# A fitted model's guesses for known or invented materials (not calculations)

## Ga7MoSi8O28 (P1), neutral Ga vacancy, Ga-rich
ML-r2SCAN results
defect formation energy: 4.4 eV

## orthorhombic Ti6Rh5Au (Immm, no. 71), neutral Au monovacancy, Au-rich limit
ML-r2SCAN results
defect formation energy: 1.7 eV